aluminum iodate (No. 173) was studied in ML-r2SCAN, where its average linear thermal expansion coefficient at 300 K equals 13.9 10⁻⁶/K.
Tb2MgS4 (No. 227) was studied in ML-r2SCAN, quasi-harmonic to first order, where its average linear CTE at 300 K (r2SCAN) equals 7.1 10⁻⁶/K.
Within ML-r2SCAN, quasi-harmonic to first order, Hf7Sr2O16 (No. 148) is found to have an average linear CTE at 300 K (r2SCAN) of 7.0 10⁻⁶/K.
BiSrLi (No. 189) was studied in ML-r2SCAN, quasi-harmonic to first order, where its average linear CTE at 300 K (r2SCAN) equals 18.4 10⁻⁶/K.